Learned estimates of DFT results.

formula	space group	case	method	median group speed of heat-conducting phonon modes [km s⁻¹]
BaSr4Te5	Immm, No. 71	T/K = 300	ML-r²SCAN+rVV10	1.68
BaO6TiW	P312, No. 149	T/K = 300	ML-DFT (r2SCAN)	2.34
F6MgPt	R-3, No. 148	T/K = 300	ML-r²SCAN+U	2.65
Cs2O12UW3	P2/m, No. 10	T/K = 300	ML-r²SCAN+U	2.21
In4MnSe8Zn	Cm, No. 8	T/K = 300	ML-r²SCAN+rVV10	1.74
LiMg2Ag3Ge2Se8	I-42m	at 300 K	ML-r²SCAN+rVV10	1.35
Ca7NbO46OsTe7Ti7	P4mm, No. 99	T/K = 300	ML-DFT (r2SCAN)	3.37
RbIn(CO3)(OH)2	Imma, No. 74	T/K = 300	ML-DFT (r2SCAN)	2.07